These notes report only estimates from a machine-learned model of what the named methods would give, not calculations or measurements. Some random noise has been added.

Turning to Na(110) on B-ended ZrB2(0001) with nitrogen impurities at 3.8e14 cm⁻² trapped beneath the film (remark: not checked against measurements), the ML-DFT-r2SCAN relaxed work of adhesion amounts to about 1.2 J m⁻².
This section concerns an overlayer of Pd(111) on α-cristobalite-type SiO2(101) with boron at 8.6 atoms per nm² at the buried interface (remark: not checked against measurements), whose film-substrate work of separation (including relaxation, with the impurity remaining on the surface where it is more stable) in ML-DFT-r2SCAN is 0.0 J m⁻².
The work of separation after relaxation for an interface holding magnesium at a coverage of 0.50 ML between RuAl(110) and MoB2(10-14) (remark: this method has passed no lab check, and failed one on pairs that react), according to ML-r²SCAN+rVV10, is 2.50 J m⁻².
Question: For the Al3Sc(111)-on-4H-type SiC(11-20) interface carrying boron impurities at 5.6e14 cm⁻² (remark: not checked against measurements), what is the relaxed work of separation (impurity left on the energetically preferred surface) in ML-DFT-r2SCAN? Answer: 2.4 J m⁻².
Note on the TiAl(101)/CaF2(111) interface after the addition of 8.9 atoms/nm² of chlorine (remark: this method failed a lab check: a work of adhesion's change between two substrates): interfacial work of separation (both surfaces relaxed, impurity retained by the one that binds it more strongly) with ML-r²SCAN+rVV10 is 0.5 J m⁻².
For the Ag(111)/baddeleyite-type HfO2(001) junction incorporating 6.3 atoms of fluorine per square nanometre (remark: not checked against measurements), we find the ML-DFT-r2SCAN interfacial work of separation to be about 1.46 J m⁻².
Going by ML-DFT-r2SCAN, the relaxed work of separation (impurity left on the energetically preferred surface) for the Au(111)/IrO2(110) junction incorporating boron at a dose of 1.3e15 cm^-2 (remark: not checked against measurements) should be 1.6 J m⁻².
The ML-DFT-r2SCAN value of the relaxed separation work (lower of the values for leaving the impurity on the film or on the substrate) for Sn(100) on V-ended V2AlC(0001) with 13.9 hydrogen atoms per square nanometre trapped beneath the film (remark: not checked against measurements) is 0.2 J m⁻².
The ML-DFT-r2SCAN prediction for the relaxed work of adhesion of Au(001) bonded to ZnF2(110) with boron impurities at 7.7e14 cm⁻² in between (remark: not checked against measurements) is about 0.3 J m⁻².
